LaGaCo3SiNi13 [Pnma]; ML-r²SCAN (remark: without LO-TO splitting); ω$_{max}$(Γ): 369 cm-1
Zr5O3 [Pmc21]; ML-r²SCAN (remark: without LO-TO splitting); ω$_{max}$(Γ): 503 cm-1
In$_{2}$CdP$_{2}$ [P6$_{3}$/mmc]; ML-r²SCAN (remark: without LO-TO splitting); ω$_{max}$(Γ): 289 cm-1
Cu$_{2}$TiZr$_{5}$Hf$_{3}$O$_{21}$ [Pmmn]; ML-r²SCAN (remark: without LO-TO splitting); ω$_{max}$(Γ): 793 cm-1
C9H14Cl6N2O4 [P21]; ML-r²SCAN+rVV10 (remark: without LO-TO splitting); ω$_{max}$(Γ): 3382 cm-1
Rh$_{5}$Sn$_{2}$FrS$_{10}$ [Cmce]; ML-r²SCANh (remark: without LO-TO splitting); ω$_{max}$(Γ): 401 cm-1
ordered AlTe$_{0.75}$S$_{0.25}$ [P6$_{3}$mc]; ML-r²SCAN (remark: without LO-TO splitting); ω$_{max}$(Γ): 477 cm-1
ordered Pb$_{2}$Zr$_{0.5}$Ti$_{0.5}$O$_{6}$ [Cmmm]; ML-r²SCAN+rVV10 (remark: without LO-TO splitting); ω$_{max}$(Γ): 727 cm-1